Q: What does ML-r2SCAN+rVV10 with HSE06 band edges give for the rhodium (111)–andalusite-type Al2SiO5 (101) interface?
A: The n-type SBH is 3.22 eV.

Task: estimate the ML-DFT (r2SCAN) result for Ca2Cu3Ag8Al6 (space group Cmcm).
Answer: modulus of rigidity 39.9 GPa

Q: What does ML-DFT (r2SCAN) give for LiMg3AgH13Ir (space group R-3m)?
A: The conduction-band effective mass is 0.55 m_0.

Q: What does ML-DFT (r2SCAN) give for Al2Cu2Se3Te (space group C2) (at 300 K)?
A: The phonon thermal conductivity of the isotopically pure crystal is 6.0 W/mK.

Q: What does ML-DFT (r2SCAN) give for V12ReAs3N12F32 (space group P1)?
A: The estimated bandgap is 0.50 eV.

Q: What does ML-r2SCAN+U give for CeNaGeO4 (space group P4/nmm)?
A: The effective mass (holes) is 19.1 m_0.

Task: estimate the ML-r2SCAN+rVV10 with HSE06 band edges result for the cubic rubidium auride oxide (110)/orthorhombic tantalum(V) nitride (110) heterojunction, coincidence cell 3.
Answer: hole barrier from Rb3AuO into Ta3N5 0.41 eV

Task: estimate the ML-DD-r2SCANH with spin-orbit coupling result for K5Cu3O4 (space group Cmcm).
Answer: estimated bandgap 4.10 eV

Q: What does ML-DFT (r2SCAN) give for TiPb7O16 (space group P4/n)?
A: The mean linear CTE at 300 K is 6.5 ppm/K.

Task: estimate the ML-DFT (r2SCAN) result for Zr2HfC3 (space group Pnma).
Answer: r2SCAN plasma frequency 3.11 eV

Task: estimate the ML-DFT (r2SCAN) result for intermetallic HfMo4Al8 (space group I4/mmm) (remark: without LO-TO splitting).
Answer: highest phonon wavenumber at q = 0 (without LO–TO splitting) 418 cm-1

Q: What does ML-DFT (r2SCAN) give for Si80N20 glass (at.%, mass density 2.320 g cm⁻³) (remark: a learned potential made the glass)?
A: The static k value is 15.2.

Task: estimate the ML-DFT (r2SCAN) result for a dilute Zr impurity in body-centered cubic W.
Answer: solution energy relative to the elemental solute 0.12 eV

Q: What does ML-DFT (r2SCAN) give for the (0 1 2) facet of Au3InCd6Al2S12 (space group Fmm2)?
A: The specific surface energy is 0.42 J m-2.

Task: estimate the ML-DFT (r2SCAN) result for intermetallic IrPdZr2 (space group P21/m).
Answer: ħω_p 3.69 eV

Task: estimate the ML-r2SCAN+rVV10 with HSE06 band edges result for the hexagonal gallium nitride (11-20)/rhombohedral TlErS2 (0001) heterojunction (remark: 4f levels left out).
Answer: hole barrier from GaN into TlErS2 -1.96 eV

Q: What does ML-DFT (r2SCAN) give for LaPtHg (space group F-43m)?
A: The K0 is 87 GPa.

Q: What does ML-DFT (r2SCAN) give for titanium tantalum carbide (Ti2TaC) (space group P63/mmc)?
A: The estimated bandgap is 0.00 eV.

Task: estimate the ML-DFT (r2SCAN) result for La6Ti21C26 (space group Fm-3m).
Answer: enthalpy of formation -0.61 eV per atom

Q: What does ML-r2SCAN+rVV10 give for La2Zr2O7 (space group Fd-3m)?
A: The enthalpy of formation is -3.86 eV per atom.

Task: estimate the ML-DFT (r2SCAN) result for amorphous SiO2/HfO2 with an oxide layer of 50% Nb and 50% Tm, at 10.9×10¹⁴ cations/cm² (remark: a learned potential made the glass; this method failed a lab check; the HfO2 is largely crystalline).
Answer: ΔVth -0.078 V

Q: What does ML-DFT (r2SCAN) give for Zn3Sb deposited on amorphous zirconia (remark: a learned potential made the glass; this method failed a lab check)?
A: The effective work function of the metal on the dielectric is 4.00 eV.

Q: What does ML-r2SCAN+rVV10 with HSE06 band edges give for the niobium carbide (100)–1L indium monoselenide interface (remark: this method failed a lab check)?
A: The n-type SBH is -0.02 eV.

Q: What does ML-HSE06+SOC give for the junction between aluminum arsenide and AlGaP (6.25% Al) on Al0.875Ga0.125As(110) (remark: this method failed a lab check)?
A: The hole barrier from AlAs into Al0.0625Ga0.9375P is -0.22 eV.